Approximate values from a learned model for real and hypothetical materials

intermetallic Ca₃Zn₄Ga₄ (#71) was studied in ML-r²SCAN, where its R_min at the reflectivity dip equals 46.9 %.
Hf₈CN₄ (#166) was studied in ML-r²SCAN, where its R_min at the reflectivity dip equals 43.9 %.
intermetallic AlInMoGa (#99) was studied in ML-r²SCAN, where its R_min at the reflectivity dip equals 46.5 %.
intermetallic La₆Ru₃Au (#11) was studied in ML-r²SCAN, where its R_min at the reflectivity dip equals 51.5 %.
Within ML-r2SCAN+rVV10, CaLaPd2Bi2 (P-3m1) is found to have a R_min at the reflectivity dip of 38.1 %.
barium palladium copper antimonide (Ba₂Pd₃CuSb₄) (#115) was studied in ML-r²SCAN, where its R_min at the reflectivity dip equals 27.5 %.
yttrium strontium nitride (YSr₄N₆) (#63) was studied in ML-r²SCAN, where its R_min at the reflectivity dip equals 13.3 %.
intermetallic CaAuInAl (#36) was studied in ML-r²SCAN, where its R_min at the reflectivity dip equals 52.6 %.